1. La<sub>4</sub>Al<sub>7</sub>InIr<sub>12</sub> (P6/mmm, No. 191): ML-r²SCAN interband ε<sub>2</sub> at 0.75 eV 50
2. Ca<sub>5</sub>Co<sub>5</sub>O<sub>14</sub> (P222<sub>1</sub>, No. 17): ML-r2SCAN+U elastic constant C<sub>11</sub> 225 GPa
3. FrTl<sub>2</sub>IF<sub>2</sub> (P2<sub>1</sub>/m, No. 11): ML-r2SCAN+rVV10 atomization energy per atom 3.3 eV atom⁻¹
4. Ca<sub>2</sub>Cu<sub>5</sub>Al<sub>5</sub> (Pmmm, No. 47): ML-r²SCAN interband ε<sub>2</sub> at 1 eV 21